Surrogate-model predictions

α-Al2O3 [R-3c], sodium atom occupying an aluminum lattice site complexed with a rhenium atom occupying an aluminum lattice site by ML-estimated HSE → pair binding energy for (Na_Al-Re_Al) (q = +2) from Na_Al (q = -1) + Re_Al (q = +3) (> 0 is attractive) 2.7 eV
zinc-blende Si0.5Ge0.5 [F-43m], carbon atom occupying a silicon lattice site complexed with interstitial chromium, long-range-ordered alloy by surrogate HSE → pair binding energy for Fermi level at the conduction band minimum (> 0 is attractive) 0.4 eV
tetragonal SrTiO3, calcium atom occupying a strontium lattice site complexed with a sulfur atom occupying an oxygen lattice site by ML-HSE → pair binding energy for (Ca_Sr-S_O) (q = +4) from Ca_Sr (q = 0) + S_O (q = +4) (> 0 is attractive) 0.19 eV
Ga1 N1, carbon atom occupying a nitrogen lattice site complexed with a nitrogen self-interstitial by surrogate HSE → pair binding energy for (C_N-N_i) (q = +2) from C_N (q = 0) + N_i (q = +2) (> 0 is attractive) 3.02 eV